Crystal, Space group, Functional, Remark, Result
(SnO2)0.913(La2O3)0.087 glass, -, ML-r2SCAN meta-GGA, a learned potential made the glass, static dielectric constant ε0 15.8
Ba4PI3, "Cmmm, orthorhombic", ML-r2SCAN+rVV10, -, ΔHf -1.70 eV per atom
Ta3Mo3C, Cm, ML-r2SCAN meta-GGA, -, shear modulus of elasticity 118 GPa
C5H4CoNO3Mo, "P21/c, monoclinic", ML-r2SCAN+rVV10, -, ΔHf -0.51 eV per atom
Y3PdPt2Sn3, P-62m, ML-r2SCAN meta-GGA, -, estimated band gap 0.00 eV
amorphous Al40Si32Sc28 oxide, -, ML-r2SCAN meta-GGA, a learned potential made the glass, estimated gap with tail states 4.27 eV
Ba3VPO13, P21, ML-HSE06 hybrid DFT, -, estimated band gap 4.09 eV
Zr6Ga2Ge, "P-62m, hexagonal", ML-r2SCAN meta-GGA, -, ΔHf -0.60 eV per atom